compound; space group; functional; m_e* [mₑ]
TlAuBr₂Cl₂; #15; ML-r2SCAN; 1.33